| Compound | Functional | Remark | Ideal work of separation [J m⁻²] |
|---|---|---|---|
| film of tetragonal Fe2B(001) on tetragonal Ba2ZnN2(001) | ML-r2SCAN+rVV10 | this method failed a lab check | 1.27 |
| film of hexagonal Ti(0001) on tetragonal CoPt(001), coincidence cell 2 | ML-r2SCAN+rVV10 | this method failed a lab check | 6.06 |
| film of β-K2SO4(001) on rhombohedral Ba2NF(10-14) | ML-r2SCAN+rVV10 | this method failed a lab check | 0.44 |
| I4/mcm BaTe2(101) on P63/mmc MoTe2(0001) | ML-r2SCAN+rVV10 | this method failed a lab check | 0.33 |
| film of hexagonal Hf(10-10) on hexagonal Na3Sb(0001) | ML-r2SCAN+rVV10 | this method failed a lab check | 1.07 |
| film of rhombohedral NaHoS2(10-14) on trigonal HfSe2(0001) | ML-r2SCAN+rVV10 | this method failed a lab check | 0.33 |
| film of cubic CoAl(110) on monoclinic TaON(100) | ML-r2SCAN+rVV10 | this method failed a lab check | 1.80 |
| film of cubic HfN(100) on cubic VH2(111) | ML-r2SCAN+rVV10 | this method failed a lab check | 2.25 |
| film of orthorhombic CaAg(111) on rhombohedral Bi2Te2Se(0001) | ML-r2SCAN+rVV10 | this method failed a lab check | 1.03 |
| film of cubic CdTe(110) on La2S3(10-1) (P21/m) | ML-r2SCAN+rVV10 | this method failed a lab check | 0.43 |
| I41/amd Mo2N(001) on R-3c Al2O3(0001) | ML-r2SCAN+rVV10 | this method failed a lab check | 1.71 |
| film of cubic ZrRu(110) on tetragonal AlInAs2(100) [zincblende (110)], coincidence cell 2 | ML-r2SCAN+rVV10 | this method failed a lab check | 2.58 |
| film of cubic GaSb(110) on β-In2S3(001) | ML-r2SCAN+rVV10 | this method failed a lab check | 0.51 |
| film of tetragonal Ta5Si3(211) on tetragonal BaTiO3(100) | ML-r2SCAN+rVV10 | this method failed a lab check | 2.43 |
| Pnma YAlO3(100) on I222 Ag2BaSnS4(001), fit 2 | ML-r2SCAN+rVV10 | this method failed a lab check | 0.73 |
| film of rhombohedral Y6WO12(11-20) on tetragonal BaHfN2(001) | ML-r2SCAN+rVV10 | this method failed a lab check | 1.50 |